Surrogate-model predictions

I4/mmm ZrAl3(101) on Cmcm TiSi2(010) by ML-predicted r2SCAN+rVV10 → work per unit area to separate the interface into two free surfaces 2.86 J m⁻²
Mo3Ge(100) (Pm-3n) on ZnTiO3(10-14) (R-3) by ML-predicted r2SCAN+rVV10 (remark: this method failed a lab check: work of separation) → work per unit area to separate the interface into two free surfaces 1.7 J m⁻²
Fe(110) on B-ended ScB2(11−21) (aluminium diboride structure) by ML-predicted r2SCAN+rVV10 (remark: this method has passed no lab check, and failed one on pairs that react) → reversible work per unit area to separate the interface into two free surfaces 4.66 J m⁻²
Pn-3m SiC2N4(100) on P-421m BaS3(001) by ML-predicted r2SCAN+rVV10 → work per unit area to separate the interface into two free surfaces 1.25 J m⁻²
LiO(10-12) (P6_3/mmc) on MnO(100) (Fm-3m) by ML-predicted r2SCAN+rVV10 → work per unit area to separate the interface into two free surfaces 1.79 J m⁻²
Fddd Sc2Se3(001) on F-43m ZnTe(110) by ML-predicted r2SCAN+rVV10 → work per unit area to separate the interface into two free surfaces 0.31 J m⁻²
RhSi(110) (P2_13) on YNiBi(110) (F-43m) by ML-predicted r2SCAN+rVV10 (remark: this method failed a lab check: work of separation) → work per unit area to separate the interface into two free surfaces 2.49 J m⁻²
YB2(10-10) (P6/mmm) on V3Ge(111) (Pm-3n) by ML-predicted r2SCAN+rVV10 → work per unit area to separate the interface into two free surfaces 5.97 J m⁻²
Na(110)/Al-terminated AlB2(0001) stack by ML-predicted r2SCAN+rVV10 (remark: this method has passed no lab check, and failed one on pairs that react) → reversible work per unit area to separate the interface into two free surfaces 0.95 J m⁻²
CrO2(110) (P4_2/mnm) on CuGaS2(101) (I-42d) by ML-predicted r2SCAN+rVV10 (remark: this method failed a lab check: work of separation) → work per unit area to separate the interface into two free surfaces 0.87 J m⁻²
P21/m ZrTe3(001) on I-42d CdGeAs2(110) by ML-predicted r2SCAN+rVV10 (remark: this method failed a lab check: work of separation) → work per unit area to separate the interface into two free surfaces 0.25 J m⁻²
NbN(100) (Fm-3m) on YNi2(100) (Fd-3m) by ML-predicted r2SCAN+rVV10 → work per unit area to separate the interface into two free surfaces 2.56 J m⁻²